Wherever a method is named below, the value is a machine-learned estimate of what it would give, not a calculation or measurement. Some random noise has been added.

Question: For Cd(0001) on V-terminated SrVO₃(001) with an amount of H equivalent to 0.89 ML where the two meet (remark: not checked against measurements), what is the relaxed adhesion energy (work per area to split the interface, minimized over which surface keeps the impurity) in estimated r2SCAN meta-GGA? Answer: 0.14 J m⁻².
The estimated r2SCAN meta-GGA data give the minimum segregation energy (interface minus semiconductor interior, at the most favourable site) for Ga on SiGe(100) with substitutional Te at the interface (remark: an idealized interface) as -2.2 eV.
For Si-terminated La₂SiO₅(010) coated with Cu(111), with a sheet density of 7.3e14 H atoms per cm² at the boundary (remark: this method failed a lab check: a work of adhesion's change between two substrates), the estimated r2SCAN+rVV10 relaxed work of separation (cost per unit area of detaching the film, with the impurity on the more favourable face) is about 0.6 J m⁻².
For a substitutional carbon impurity at the zirconium site neighboring an interstitial lithium atom in zircon (ZrSiO₄), the estimated HSE06 hybrid DFT pairing energy (positive means attraction) for neutral defects is 3.0 eV.
For Na at an interstitial site at the junction of Ru and Ge(100) (remark: an idealized interface), the estimated r2SCAN meta-GGA bulk-to-interface transfer energy (dopant energy at the best interface site minus that in the semiconductor) is about -1.9 eV.
Evaluating the best-site segregation energy (interface minus semiconductor interior) for the Hf interstitial placed at the PtTe₂ (relaxed from COD 1537197)-on-Si(110) interface (remark: an idealized interface) with estimated r2SCAN meta-GGA gives about -3.1 eV.
Checked the estimated r2SCAN meta-GGA segregation energy (negative when the best interface site is more stable than a site inside the semiconductor) for Te substituting for Si at the junction of Er and SiGe(100) (remark: an idealized interface) and got -4.1 eV.
With the estimated HSE06 hybrid DFT functional, the binding energy of the complex (neutral pair from neutral constituents, energy cost of separating the pair) for Mg on Si's site next to Ta on Si's site in diamond cubic Si (Fd-3m) works out to 2.31 eV.
Property: binding energy Eb (energy cost of separating the pair) for neutral pair from neutral constituents; system: the Ag-S pair (Agᵢ–S_O) in A-La₂O₃; estimated HSE06 hybrid DFT value: 0.4 eV.
What does estimated HSE06 hybrid DFT give for the total cluster binding energy of a vacancy with two S and one Ga on neighbouring lattice sites in elemental silicon-I (remark: all defects neutral)? about 7.0 eV.
What does estimated HSE06 hybrid DFT give for the binding energy of the added interstitial of the defect in diamond-cubic Ge (Fd-3m, No. 227) made by adding a single Ag interstitial to a vacancy with four Si on neighbouring lattice sites (remark: all defects neutral)? about 4.22 eV.
